To the reader: each result here is what a machine-learned model estimates the named functional would give, not a calculation or measurement. Some random noise has been added.

Here the pair binding energy for neutral defects (> 0 is attractive) for Au on Si's site next to Te on O's site in HfSiO4 (I41/amd) is given by ML-predicted hybrid DFT (HSE06) as about 4.72 eV.
In ML-predicted DFT (r2SCAN), the interface segregation energy (referenced to the dopant inside the semiconductor, negative if the best interface site attracts it) associated with Ge substituting for Si at the buried interface of Ru-covered Si(111) (remark: an idealized interface) is 0.04 eV.
According to ML-predicted hybrid DFT (HSE06), the attachment energy (one extra neutral interstitial joining a neutral cluster, positive if bound) for the defect in Si-I made by adding one Na atom in an interstitial position to a vacancy decorated with three As on adjacent substitutional sites equals 2.59 eV.
If ML-predicted hybrid DFT (HSE06) is used for a fluorine interstitial neighboring substitutional strontium on the indium site in bixbyite indium(III) oxide, the resulting E$_{b}$ (neutral pair from neutral constituents, energy released on pairing) is 0.46 eV.
The ML-predicted hybrid DFT (HSE06) binding energy (positive if they attract) (between neutral defects) for Ca on Zr's site next to interstitial W in HfZrO4 (Pc, an ordered alloy) is 6.1 eV.
For the relaxed separation energy per unit area of SnO2(110) (rutile structure) coated with Al(111), with N at a dose of 1.3e15 cm^-2 at the boundary (remark: this method failed a lab check: a work of adhesion's change between two substrates), ML-predicted r²SCAN+rVV10 yields 2.9 J/m2.
The binding energy (positive if they attract) (between neutral defects) obtained with ML-predicted hybrid DFT (HSE06) for the Zn-Co pair (Zn_Si–Co_Si) in elemental silicon-I is about 0.6 eV.
Checked the ML-predicted DFT (r2SCAN) work of separation (relaxed, with the impurity staying on whichever surface gives the lower energy) for Cu(111) on B2O3(01-11) (trigonal boria structure) with 5.1e14 atoms/cm² of C between them (remark: not checked against measurements) and got 0.1 J/m2.
At the ML-predicted hybrid DFT (HSE06) level, the binding energy Eb (neutral defects, > 0 is attractive) for Pt on Hf's site next to Sb on O's site in HfSiO4 (I41/amd) is 5.21 eV.
The ML-predicted hybrid DFT (HSE06) value of the binding energy (positive if they attract) (between neutral defects) for the phosphorus–sulfur complex (P_Ga–S_As) in cubic GaAs is about 1.2 eV.
Turning to a single Cl interstitial at the boundary between Si(100) and a film of Y5Sn3 (remark: an idealized interface), the ML-predicted DFT (r2SCAN) minimum segregation energy (interface minus semiconductor interior, at the most favourable site) amounts to -4.8 eV.
Going by ML-predicted hybrid DFT (HSE06), the Eb (neutral pair from neutral constituents, positive if bound) for an interstitial aluminum atom adjacent to an interstitial palladium atom in α-Ge should be 1.0 eV.
The ML-predicted hybrid DFT (HSE06) value of the Eb (energy cost of separating the pair) for neutral defects for the lanthanum vacancy paired with the molybdenum interstitial in hexagonal lanthanum oxide (P-3m1) is 7.15 eV.
In the case of Pd at an interstitial site bound to a monovacancy with four As substituted in its first shell in diamond cubic Si (Fd-3m), the sequential binding energy (energy with which the preformed neutral cluster holds one further neutral interstitial) from ML-predicted hybrid DFT (HSE06) is 1.86 eV.
The predicted separation energy per unit area (after relaxation, impurity kept on the side that minimizes the energy) for the Cu(111)/In2O3(0001) (corundum structure) interface after the addition of 0.15 ML of Cr (remark: not checked against measurements), using ML-predicted DFT (r2SCAN), is 0.90 J/m2.
